# Predictions of a model fitted to DFT for known or invented materials (not first-principles results)

Task: estimate the ML-r2SCAN+rVV10 with HSE06 band edges result for monolayer SnS/Pd (111) (remark: this method failed a lab check).
Answer: n-SBH 0.94 eV

Q: What does ML-DFT (PBEsol) give for the (211) surface of Ru2FeSi (Fm-3m)?
A: The work function Φ is 4.56 eV.